Machine-learning estimates, not calculations

ML-estimated r2SCAN+rVV10 predicts that a film of bcc tungsten(100) on cubic ScPd3(100) has an ideal work of separation of 4.39 J/m².